Values estimated by a neural network for materials that may not exist.

[ML-r2SCAN] Er3AgGeS7 (No. 173): maximum thin-film energy harvesting figure of merit = 11.4 GPa
[ML-r2SCAN] TaBe4Nb7O24 (No. 1): maximum thin-film energy harvesting figure of merit = 16.5 GPa
[ML-r2SCAN] CaSn4O9 (No. 22): maximum thin-film energy harvesting figure of merit = 1.1 GPa
[ML-r2SCAN] Ag2YAlO4 (No. 82): maximum thin-film energy harvesting figure of merit = 4.9 GPa
[ML-r2SCAN] Ba2SiOF6 (No. 9): maximum thin-film energy harvesting figure of merit = 1.1 GPa
[ML-r2SCAN] Zn4As2O9 (P21): maximum thin-film energy harvesting figure of merit = 2.1 GPa
[ML-r2SCAN+rVV10 and r2SCAN] Be2GdAlS5 (Cmc21): maximum thin-film energy harvesting figure of merit = 0.8 GPa
[ML-r2SCAN+rVV10 and r2SCAN] Li2LuTl2AsH2O6 (No. 160): maximum thin-film energy harvesting figure of merit = 0.7 GPa
[ML-r2SCAN+rVV10 and r2SCAN] C12H22SrO14 (No. 5): maximum thin-film energy harvesting figure of merit = 1.0 GPa
[ML-r2SCAN+rVV10 and r2SCAN] CaSnSb2 (I-42d): maximum thin-film energy harvesting figure of merit = 10.0 GPa
[ML-r2SCAN+rVV10 and r2SCAN] Ba2ScInS5 (No. 36): maximum thin-film energy harvesting figure of merit = 0.7 GPa
[ML-r2SCAN+U and HSE06] MnFe4W3O16 (No. 5): maximum thin-film energy harvesting figure of merit = 1.4 GPa
[ML-r2SCAN] Ag2InAlO4 (No. 82): maximum thin-film energy harvesting figure of merit = 5.5 GPa
[ML-r2SCAN+rVV10 and r2SCAN] Mg2Ge2Sb3P (C2): maximum thin-film energy harvesting figure of merit = 0.1 GPa
[ML-r2SCAN] ScAsSe (No. 198): maximum thin-film energy harvesting figure of merit = 0.4 GPa
[ML-r2SCAN+rVV10 and PBEsol+U] Mg3MnTe4 (P-4m2): maximum thin-film energy harvesting figure of merit = 0.3 GPa
[ML-r2SCAN] Hf2TiPd4Sb4 (I-42m): maximum thin-film energy harvesting figure of merit = 0.0 GPa
[ML-r2SCAN and PBEsol+U] Cs3BiF8 (No. 156): maximum thin-film energy harvesting figure of merit = 0.4 GPa
[ML-r2SCAN] Ba2NbO(PO4)2H (No. 4): maximum thin-film energy harvesting figure of merit = 0.3 GPa
[ML-r2SCAN] Ca4As6O19 (I23): maximum thin-film energy harvesting figure of merit = 4.7 GPa
[ML-r2SCAN] SrZn(VO4)(OH) (No. 19): maximum thin-film energy harvesting figure of merit = 0.2 GPa
[ML-r2SCAN+rVV10 and PBEsol+U] Zn4NiTe5 (No. 82): maximum thin-film energy harvesting figure of merit = 0.0 GPa
[ML-r2SCAN] Li3Ca3In2P5 (No. 1): maximum thin-film energy harvesting figure of merit = 1.3 GPa
[ML-r2SCAN] CaZnMo2W2O14 (No. 4): maximum thin-film energy harvesting figure of merit = 0.6 GPa
[ML-r2SCAN] Cs2NaPO4 (No. 36): maximum thin-film energy harvesting figure of merit = 0.1 GPa
[ML-r2SCAN] TlCd6Ga4S13 (Pc): maximum thin-film energy harvesting figure of merit = 1.4 GPa
[ML-r2SCAN] Ca2Y2MgO6 (No. 42): maximum thin-film energy harvesting figure of merit = 1.8 GPa
[ML-r2SCAN+U and HSE06] Pd3V2O7 (No. 36): maximum thin-film energy harvesting figure of merit = 3.7 GPa
[ML-r2SCAN] BeAl2Se4 (I-4): maximum thin-film energy harvesting figure of merit = 0.2 GPa
[ML-r2SCAN+rVV10 and r2SCAN] MgBeSe2 (P1): maximum thin-film energy harvesting figure of merit = 0.7 GPa
[ML-r2SCAN] Na3Sr3GaN4 (P63mc): maximum thin-film energy harvesting figure of merit = 0.9 GPa
[ML-r2SCAN] Sc11V3Se12O12 (R3): maximum thin-film energy harvesting figure of merit = 1.6 GPa